Surrogate-model predictions

Si, $\mathrm{Se_{Si}}$–$\mathrm{Ag_{Si}}$ complex by ML-estimated HSE06 -> complex binding energy ($\mathrm{Ag_{Si}}^{-}$ + $\mathrm{Se_{Si}}^{+}$ -> ($\mathrm{Ag_{Si}}$–$\mathrm{Se_{Si}}$)$^{0}$, positive = bound) 2.13 eV
anatase TiO$_2$ (space group No. 141), $\mathrm{Zr_{Ti}}$–$\mathrm{S_{O}}$ complex by ML-predicted HSE06 -> complex binding energy (neutral defects, positive = bound) -0.21 eV
θ-Al2O3 (space group C2/m), Lu on Al's site next to Te on O's site by estimated HSE06 -> complex binding energy ($\mathrm{Lu_{Al}}^{0}$ + $\mathrm{Te_{O}}^{+}$ -> ($\mathrm{Lu_{Al}}$–$\mathrm{Te_{O}}$)$^{+}$, positive = bound) 0.51 eV
ZnO, interstitial Mo diffusion, +3 charge state by ML-predicted r2SCAN -> migration barrier 1.21 eV